Estimates for ideal, clean interfaces

1. film of HgCdO2(100) (C2/m) on ThSiO4(110) (I41/amd): ML-estimated r²SCAN+rVV10 separation work 0.98 J m⁻²
2. film of YZn(100) (Pm-3m) on LuNbO4(110) (C2/c): ML-estimated r²SCAN+rVV10 (remark: this method failed a lab check: work of separation) separation work 1.59 J m⁻²
3. film of In(001) (I4/mmm) on TaO2(101) (P42/mnm): ML-estimated r²SCAN+rVV10 separation work 1.05 J m⁻²
4. Imm2 SrSi6N8(010) on P2/c InNbO4(010): ML-estimated r²SCAN+rVV10 separation work 1.57 J m⁻²